## monolayer PdSe2 on Rh(111)
ML-r2SCAN+rVV10 with HSE06 band edges results
remark: this method failed a lab check
n-type Schottky barrier height: 1.0 eV

## 1L GaSe/TiC (100)
ML-r2SCAN+rVV10 with HSE06 band edges results
remark: this method failed a lab check
n-type Schottky barrier height: 1.0 eV